| formula | functional | estimated first layer's gap [eV] |
|---|---|---|
| In0.125Al0.125Ga0.75P/In0.125Al0.625Ga0.25As0.375P0.625 interface grown on GaP(001) | ML-HSE06 + spin-orbit coupling | 2.10 |
| AlAs/Si0.34375Ge0.65625 on GaP(001) | ML-HSE06 + spin-orbit coupling | 1.55 |
| GaAs/Hg0.125Zn0.6875Cd0.1875S interface grown on Si0.09375Ge0.90625(110) | ML-HSE06 + spin-orbit coupling | 1.34 |
| AlAs0.6875P0.3125/Al0.6875Ga0.3125As interface grown on AlAs0.5Sb0.5(110) | ML-HSE06 + spin-orbit coupling | 1.48 |